Machine-learning estimates, not calculations

We ran surrogate r2SCAN+rVV10 on P41212 TeO2(101) on Fm-3m CsF(100) and found that its work of interfacial separation is 0.38 J/m².
We ran surrogate r2SCAN+rVV10 on orthorhombic BaPd(010) covered by tetragonal Pd₄S(110) and found that its work of interfacial separation is 2.21 J/m².
We ran surrogate r2SCAN+rVV10 on tetragonal CaWO₄(112) covered by hexagonal Hf(10-10) (remark: this method failed a lab check: work of separation) and found that its work of interfacial separation is 2.39 J/m².
We ran surrogate r2SCAN+rVV10 on cubic FeCo(110) covered by cubic LaBi(100) and found that its work of interfacial separation is 2.09 J/m².
When rhombohedral NaLuS₂(0001) covered by rhombohedral RbTmO₂(0001) is calculated with surrogate r2SCAN+rVV10, the work of interfacial separation is 1.2 J/m².
We ran surrogate r2SCAN+rVV10 on cubic BAs(111)A covered by trigonal SnSe₂(0001) and found that its work of interfacial separation is 1.08 J/m².
When Pm-3m YMg(100) on P63mc ZnO(11-20) is calculated with surrogate r2SCAN+rVV10 (remark: this method failed a lab check: work of separation), the work of interfacial separation is 3.39 J/m².
When Fm-3m Na2Se(110) on F-43m InP(110) is calculated with surrogate r2SCAN+rVV10, the work of interfacial separation is 0.52 J/m².